Estimates from a network trained on simulations for materials that may not exist (not first-principles results)

1. Sc5Si3/aluminum nitride (10-10): ML-DFT-r2SCAN interface energy 1.51 J/m²
2. YTlS2 (space group R-3m): ML-r²SCAN+rVV10 hole mass 0.36 m_e
3. Pm-3m ScPt(110) on Pnma GeS(100): ML-r²SCAN+rVV10 with HSE06 band edges (remark: this method failed a lab check) electron barrier 0.66 eV
4. nickel disilicide (110) [Fm-3m] deposited on indium borate (10-11) [R-3c]: ML-r²SCAN+rVV10 with HSE06 band edges (remark: this method failed a lab check) electron barrier 1.03 eV
5. amorphous Al72Mg28 oxide: ML-r²SCAN+rVV10 (remark: a learned potential made the glass) Young's modulus 142 GPa
6. Hf5Si3/aluminum nitride (10-10): ML-r²SCAN with HSE06 band edges (remark: this method failed a lab check) electron barrier 2.38 eV
7. Zn2Be8Se7S3 (space group P-3): ML-DFT-HSE06 predicted band gap 3.35 eV
8. CeTiGe (space group P4/nmm), Ce and Ti on each other's sites, charge: 0: ML-DFT-r2SCAN energy to exchange two nearby atoms 1.87 eV
9. single-layer hafnium diselenide/cadmium(0001): ML-r²SCAN+rVV10 with HSE06 band edges (remark: this method failed a lab check) electron barrier 0.18 eV
10. Pt3La2Ca2 (space group R-3m): ML-DFT-r2SCAN plasma frequency 3.26 eV
11. Hg0.625Mg0.375Te/Zn0.4375Cd0.0625Mg0.5Te interface, coherently strained to (001)-oriented CdTe: ML-HSE06 with spin–orbit coupling (remark: this method failed a lab check) electron barrier from the first layer into the second 1.07 eV
12. Ir2RhZr4 (space group R-3m): ML-DFT-r2SCAN formation energy -0.85 eV/atom